Machine-learning estimates for known or invented materials (not first-principles results):

When the (001) surface of CdCu3Mn3RuO12 [Amm2] is calculated with ML-r²SCAN, the surface energy σ is 1.18 J/m^2.
When S vacancy in RbCu2PS4 [Pmn21] (in the growth that favours it most) is calculated with ML-r2SCAN with HSE06 band edges (remark: further charges may be stable), the ΔH_f (E_F = E_VBM + E_g/2) is 1.08 eV.
When a Fe(100) contact to 1L-MoTe2 is calculated with ML-r2SCAN+rVV10, the work per unit area to rigidly separate the interface is 1.21 J/m^2.
We ran ML-r²SCAN on GaMnW [I4mm] and found that its incompressibility is 204 GPa.
When Pd2Cu5In5La [P-3m1] is calculated with ML-r²SCAN, the estimated bandgap energy is 0.00 eV.
We ran ML-r²SCAN on SrAl2ZnAu2 [Pm] and found that its modulus of rigidity is 30.6 GPa.
We ran ML-PBEsol + spin-orbit coupling on SrPtAl [Pbcm] and found that its electron-phonon resistivity at 300 K is 33.6 uOhm cm.
We ran ML-r²SCAN on a (10-10)-oriented surface of Zr5SrP6 [P-3m1] and found that its surface energy σ is 1.24 J/m^2.
When the (151) surface of La2Pd2S5 [Cmcm] is calculated with ML-r2SCAN+rVV10, the ionization potential (IP) is 5.02 eV.
We ran ML-r²SCAN on a (130)-oriented surface of MgScGe2 [Cmcm] and found that its work function Φ is 4.00 eV.
When the In0.375Ga0.625As/Hg0.3125Zn0.6875S0.9375Se0.0625 heterojunction, strained to GaSb (110) is calculated with ML-HSE06 + spin-orbit coupling (remark: this method failed a lab check), the conduction band discontinuity ΔE_c (positive if higher in the second layer) is 0.10 eV.
We ran ML-HSE06 on C6H16Fe10 [P-1] and found that its estimated bandgap energy is 1.94 eV.
We ran ML-r2SCAN+rVV10 on a (40-1)-oriented surface of TiAg2Te3 [C2/m] (from the bulk band edges) and found that its ionization potential (IP) is 5.03 eV.
When BaZrO3(110) (Pm-3m)/PbBr2(100) (Pnma) is calculated with ML-r2SCAN+rVV10 with HSE06 band edges, the valence band discontinuity ΔE_v (positive if higher in the film) is -0.42 eV.
When CrScAc2O6 [P4/mmm] is calculated with ML-r2SCAN+U, the conduction-band effective mass is 0.93 m0.
We ran ML-HSE06 on a learned potential's paths on Li migration by the vacancy mechanism in Li2VNbO6 [R3] (charge: 1, path: the easiest) and found that its migration barrier is 1.01 eV.